Estimates, from a fitted model

compound | ML-estimated melting point [K]
Ni16Pb7Ta6 1339
CsBaLaSe3 1539
Ce26Fe8Mg9 789
Ca3Sn12Ru4 1230
LuBr3 1227
CsHf3Se4Br2 1490
Cs6Y2LaBr15 1031
TlGe3 (Pm-3m) 606
AuBi 692
Nd3Bi 1722
ScPd2 1734
ErAgF4 1119
Nd2MnSeO4 1812
K6HgSe3Br20 759
Na2ZnPtO4 1388
LuTl 1497
ErCl2 1070
TaI5 659
Gd26Fe8In9 1212
V2Ge5 1286
VSnF7 888
Sr0.1Ba0.9ClI (No. 62) 1035
Ba3Fe2O6 1769
Dy3ReO8 2100
In2FeTe4 1029
Nd26Al9Ru8 1052
CsGdHgS3 1309
KOCl3 343
Ca4EuScTa2O12 2364
Ca3Fe2O6 1791
P0.6As0.4 915
GaICl6 361